Formula & Symmetry & Case & Theory & Remark & Result \\
\hline
RbBa$_{3}$Ag$_{2}$As$_{3}$O$_{12}$ & #162 & - & ML-DFT-r2SCAN & - & conduction-band effective mass 0.43 m_e \\
MoO3 & P21/m & Ta on Mo's site & ML-DFT-HSE06 & further charges may be stable & E(+/0) - E$_{VBM}$ 1.26 eV \\
ScFe$_{2}$Cu$_{12}$C$_{3}$ & #47 & - & ML-DFT-PBEsol & - & electron-phonon resistivity at 300 K 30.3 μΩ-cm \\
VCoSi on InAs(110) & - & - & ML-DFT-r2SCAN & - & interfacial energy γ 1.73 J/m^2 \\